Surrogate-model predictions

Crystal & Space group & System & Functional & Result \\
\hline
monoclinic HfO2 & P21/c & Li on Hf's site next to a vacancy of Hf & ML-estimated HSE06 hybrid DFT & pair binding energy for $\mathrm{Li_{Hf}}^{×}$ + $\mathrm{V_{Hf}}^{×}$ ⇌ ($\mathrm{Li_{Hf}}$–$\mathrm{V_{Hf}}$)$^{×}$ (> 0 is attractive) 1.35 eV \\
4H-CSi & P6$_{3}$mc, #186 & nearest-neighbor $\mathrm{In_{C}}$–$\mathrm{H_{i}}$ pair & ML-estimated HSE06 hybrid DFT & pair binding energy for neutral defects (> 0 is attractive) 2.48 eV \\